Estimated by a model fitted to DFT

With ML-predicted HSE06, we obtain for the (C_{O} + Cd_{Hf}) complex in HfO2 (hafnium dioxide) (Pca2_1) (remark: shallow levels aren't counted) an E_CBM - E(-2/-4) of 2.38 eV.